Estimates for ideal, clean interfaces

Calculations on P63/mcm Zr5Si3(10-10) on Pnma CaSnO3(100) with ML-estimated r2SCAN+rVV10 (remark: this method failed a lab check: work of separation) yield a work of separation per unit area of 3.63 J m-2.

With ML-estimated r2SCAN+rVV10, we obtain for a film of Cd (0001) on Al-terminated 312 MAX-type Ti3AlC2 (0001) (remark: this method has passed no lab check, and failed one on pairs that react) an interface separation energy of 1.5 J m-2.

Calculations on a hcp Er (0001)/hexagonal ScB2 (0001) stack with ML-estimated r2SCAN+rVV10 yield a work of separation per unit area of 4.69 J m-2.

Calculations on a hexagonal Hf3Al3C5 (0001)/rhombohedral CaCO3 (10-11) stack with ML-estimated r2SCAN+rVV10 (remark: this method failed a lab check: work of separation) yield a work of separation per unit area of 1.11 J m-2.

With ML-estimated r2SCAN+rVV10, we obtain for a tetragonal VNi3 (001)/monoclinic TaAs2 (20-1) stack a work of separation per unit area of 3.54 J m-2.

With ML-estimated r2SCAN+rVV10, we obtain for a hcp Os (0001)/rhombohedral B13C2 (0001) stack a work of separation per unit area of 5.43 J m-2.

Calculations on a film of Zn (0001) on Fe2P-type Pd2Si (11−21) with ML-estimated r2SCAN+rVV10 (remark: this method has passed no lab check, and failed one on pairs that react) yield an interface separation energy of 1.97 J m-2.

Calculations on P4/mmm NbRu(101) on I4/mmm SrGa4(112) with ML-estimated r2SCAN+rVV10 yield a work of separation per unit area of 2.67 J m-2.

Calculations on a film of CuPd (110) on C40-type TaSi2 (0001) with ML-estimated r2SCAN+rVV10 (remark: this method has passed no lab check, and failed one on pairs that react) yield an interface separation energy of 4.04 J m-2.

Calculations on an orthorhombic ScGe (010)/rhombohedral Zr3O (10-11) stack with ML-estimated r2SCAN+rVV10 yield a work of separation per unit area of 2.34 J m-2.

With ML-estimated r2SCAN+rVV10, we obtain for a tetragonal Ni2B (110)/tetragonal Zr2Si (101) stack a work of separation per unit area of 4.51 J m-2.

Calculations on an orthorhombic As2O5 (110)/cubic BAs (110) stack with ML-estimated r2SCAN+rVV10 yield a work of separation per unit area of 0.99 J m-2.